At the ML-r2SCAN level, yttrium monosilicide on germanium(100) shows a specific interface energy γ$_i$ of 0.02 J/m².
At the ML-r2SCAN level, TiPdGe on InGaAs$_2$(001) shows a specific interface energy γ$_i$ of 0.68 J/m².
At the ML-r2SCAN level, ditantalum boride on AlGaN$_2$(000-1) shows a specific interface energy γ$_i$ of 1.37 J/m².
At the ML-r2SCAN level, nickel monoaluminide on gallium antimonide (110) shows a specific interface energy γ$_i$ of 1.19 J/m².
At the ML-r2SCAN level, Ir on BP(001) shows a specific interface energy γ$_i$ of 1.15 J/m².
According to ML-r2SCAN, tricobalt boride on AlGaN$_2$(000-1) has a specific interface energy γ$_i$ of 2.56 J/m².
At the ML-r2SCAN level, Lu3Si5 on InGaP2(001) shows a specific interface energy γ$_i$ of -0.12 J/m².
According to ML-r2SCAN, YRh$_5$ on cadmium sulfide (10-10) has a specific interface energy γ$_i$ of -0.57 J/m².